Machine-learning estimates for materials that may not exist (not simulated directly).

With ML-HSE06 hybrid DFT, we obtain for amorphous La68Sr19Ti13 oxynitride with 7% N (remark: a learned potential made the glass) a predicted E_gap (incl. tail states) of 3.88 eV. With ML-r2SCAN meta-GGA, we obtain for ScGeTaN₄ in #76 a heat of formation of -1.07 eV/atom. With ML-r2SCAN meta-GGA, we obtain for Rb6Li2TlSi3PdF26 in P212121 an effective mass (holes) of 36 m0. Calculations on the (001) surface plane of Sn₈Cd₅KAs₆ in #141 with ML-r2SCAN+rVV10 yield an E_vac − E_F of 3.60 eV. Calculations on InGe₂As in #25 with ML-r2SCAN+rVV10 yield an average linear thermal expansion coefficient at 300 K of 6.2 ppm/°C. With ML-r2SCAN meta-GGA, we obtain for Pt₈Ag₈MnMg₃O₂₄ in #11 a m_e* of 1.04 m0. Calculations on the (110) surface plane of NiCd₃Ta₃ in #227 with ML-r2SCAN+rVV10 yield a surface energy per unit area of 1.75 J/m^2. Calculations on crystalline Nb3YN4 on amorphous HfO2 with ML-r2SCAN meta-GGA (remark: a learned potential made the glass; this method failed a lab check) yield an effective work function of 3.52 eV. With ML-r2SCAN+rVV10, we obtain for the AgMg(110)–tungsten carbide-type MoC(101̄0) interface (remark: this method failed a lab check) an ideal work of separation of 2.68 J/m^2. Calculations on Hf₂ZnNaF₁₁ in #12 with ML-r2SCAN meta-GGA yield a bulk elastic modulus of 50.3 GPa. Calculations on In0.1875Ga0.8125P/AlAs0.25P0.75 on GaAs(001) with ML-HSE06 with spin–orbit coupling (remark: this method failed a lab check) yield a conduction band lineup (AlAs₀.₂₅P₀.₇₅ measured from In₀.₁₈₇₅Ga₀.₈₁₂₅P) of -0.42 eV. With ML-r2SCAN+rVV10, we obtain for SrTlAs₃Si₂O₁₃ in #9 (temperature: 300) a Tr(κ_L)/3 of the isotopically pure material at 300 K (BTE, r2SCAN functional) of 1.35 W/(m·K).